AgAuPt [P3m1] was studied in ML-r²SCAN, where its ħω_p equals 7.06 eV.